Surrogate-model predictions

We ran surrogate HSE06 on Fe on Hf's site next to W on Hf's site in monoclinic HfO2 (remark: shallow levels aren't counted) and found that its thermodynamic -1/-2 level above the valence band is 4.04 eV.